Surrogate-model predictions

When trigonal HfTe2 (0001) grown on fcc Cu (110) is calculated with ML-r2SCAN+rVV10, the work of separation per unit area is 1.13 J m⁻². We ran ML-r2SCAN+rVV10 on cubic LaRh2 (100) grown on monoclinic ZrSe3 (001) (remark: this method failed a lab check: work of separation) and found that its work of separation per unit area is 1.79 J m⁻². When fcc Al (100) grown on rock-salt ThP (100) is calculated with ML-r2SCAN+rVV10, the work of separation per unit area is 1.37 J m⁻². When La (001) on top of CaCO3 (10−14) (calcite type) is calculated with ML-r2SCAN+rVV10 (remark: this method failed a lab check: a work of adhesion's change between two substrates), the interface separation energy is 0.61 J m⁻².